Surrogate-model predictions

Crystal, Symmetry, Case, Functional, Eb (positive if bound) for neutral pair from neutral constituents [eV]
m-HfO2, -, Ta–Cu complex (Ta(Hf)–Cu(i)), ML-estimated hybrid DFT (HSE06), 0.66
3C-SiC, "F-43m, no. 216", B–Ge complex (B(Si)–Ge(Si)), ML-estimated hybrid DFT (HSE06), 0